Surrogate-model predictions

| compound | theory | remark | interfacial work of separation [J/m^2] |
|---|---|---|---|
| Fm-3m Au(111) on Pm-3m LaZn(111) | ML-r2SCAN+rVV10 | - | 2.71 |
| Mo3Te4(01-12) deposited on hexagonal CdS(11-20) | ML-r2SCAN+rVV10 | this method failed a lab check: work of separation | 0.31 |
| As(0001) deposited on HfC(100) | ML-r2SCAN+rVV10 | - | 0.86 |
| Al3Sc(111) on NaTaO3(010) (orthorhombic perovskite structure) | ML-r2SCAN+rVV10 | this method failed a lab check: a work of adhesion's change between two substrates | 0.84 |
| I4/mmm In(110) on P3121 BiPO4(10-10) | ML-r2SCAN+rVV10 | this method failed a lab check: work of separation | 0.57 |
| YCu5(10-10) deposited on Ni3Sn4(001) | ML-r2SCAN+rVV10 | - | 2.46 |
| TmOI(001) deposited on RbNdS2(10-14) | ML-r2SCAN+rVV10 | - | 0.35 |
| CuAl(001) deposited on RbN3(101) | ML-r2SCAN+rVV10 | this method failed a lab check: work of separation | 0.73 |
| Zr-ended SrZrO3(010) covered by Fe(110) | ML-r2SCAN+rVV10 | this method failed a lab check: a work of adhesion's change between two substrates | 1.71 |
| CuAu(101) on B-ended MgB2(0001) (aluminium diboride structure) | ML-r2SCAN+rVV10 | this method has passed no lab check, and failed one on pairs that react | 3.16 |
| P-3m1 Ta2C(10-10) on C2/c GdNbO4(110) | ML-r2SCAN+rVV10 | this method failed a lab check: work of separation | 2.23 |
| PtSb(10-10) deposited on KZnF3(100) | ML-r2SCAN+rVV10 | this method failed a lab check: work of separation | 0.37 |
| Nb3Si(100) deposited on ScB2(11-20) | ML-r2SCAN+rVV10 | - | 4.45 |
| GdSb(100) deposited on Ti5Te4(110) | ML-r2SCAN+rVV10 | - | 0.96 |
| I4/mmm Pt2Si(100) on Immm RbO(011) | ML-r2SCAN+rVV10 | this method failed a lab check: work of separation | 0.6 |
| LiPd(10-10) deposited on ScTe(10-10) | ML-r2SCAN+rVV10 | - | 1.35 |
| I4/mmm MoSi2(001) on P21/c TaON(100) | ML-r2SCAN+rVV10 | this method failed a lab check: work of separation | 1.99 |
| TaP(001) deposited on Zr2InN(0001) | ML-r2SCAN+rVV10 | - | 4.45 |
| HfB12(100) deposited on KBr(100) | ML-r2SCAN+rVV10 | this method failed a lab check: work of separation | 0.43 |
| P63/mmc LiO(10-10) on Cmce LaOS(110) | ML-r2SCAN+rVV10 | - | 1.11 |
| I4/mcm Ta5Si3(101) on R-3c Cr2O3(01-12) | ML-r2SCAN+rVV10 | this method failed a lab check: work of separation | 2.8 |
| Cmcm SrSn(010) on I-42d MgGeP2(101) | ML-r2SCAN+rVV10 | this method failed a lab check: work of separation | 1.22 |
| Ti2O3(11-20) deposited on MgS(100) | ML-r2SCAN+rVV10 | this method failed a lab check: work of separation | 0.67 |
| PrMg(100) deposited on CaO(100) | ML-r2SCAN+rVV10 | this method failed a lab check: work of separation | 0.7 |
| IrGe(101) deposited on Ba2ZnN2(101) | ML-r2SCAN+rVV10 | this method failed a lab check: work of separation | 0.92 |
| Pb(110) deposited on Ge(110) | ML-r2SCAN+rVV10 | this method failed a lab check: work of separation | 1.31 |
| Ibam Ti6Ge5(010) on Fm-3m Au(111) | ML-r2SCAN+rVV10 | - | 2.79 |